ML estimates for possibly hypothetical materials (not calculations):

SiGe(100)/SrGe interface by ML-r2SCAN with HSE06 band edges (remark: this method failed a lab check) → electron barrier 0.61 eV
V2O5(001) with a Mo(110) overlayer by ML-r2SCAN+rVV10 with HSE06 band edges → electron barrier 0.38 eV